Calculated results with some random noise added

According to approximate HSE06, one Na atom in place of a host Zn atom as a nearest neighbour of Na occupying one Zn site in wurtzite ZnO (remark: a level of Na_Zn may be missing) has a binding energy (positive if they attract) (Na_Zn(-1) + Na_Zn(-1) → Na_Zn–Na_Zn(-2)) of -0.4 eV.

At the approximate HSE06 level, an extra N atom between lattice sites in the first coordination shell of one O atom in an interstitial position in 4H-SiC (remark: N_i–O_i can rearrange into a lower defect; the host may rearrange around N_i–O_i(+1)) shows a transition level above valence band (+1/-1) of 1.5 eV.

According to approximate HSE06, a complex of arsenic at a silicon site and interstitial oxygen in α-quartz SiO2 has a +1/0 ionization level above the VBM of 2.48 eV.

According to approximate HSE06, a nearest-neighbor pair of an O_i interstitial and tantalum in place of one zirconium atom in monoclinic ZrO2 (remark: Ta_Zr–O_i(-2) is lower with its parts further apart) has a ε(-1/-2) referenced to the valence band edge of 4.51 eV.

At the approximate HSE06 level, the Sc vacancy in cubic Sc2O3 (space group Ia-3) shows a transition level below conduction band (0/-3) of 4.07 eV.

According to approximate HSE06, Ca on Ga's site next to Ca on Ga's site in wurtzite GaN has a binding energy evaluated at mid-gap of -0.63 eV.

At the approximate r2SCAN level, interstitial S atoms in charge state +2 in rutile GeO2 shows an energy barrier for diffusion (excluding formation) (along [1 1 0]) of 2.06 eV.

At the approximate r2SCAN level, Li on the Zn site paired with a Zn vacancy in the -3 charge state in ZnS (zinc-blende) (remark: The guest and the vacancy have formal charges of one sign, so they may repel, and be kept together only by the definition) shows a diffusion barrier (in all three dimensions) of 1.16 eV.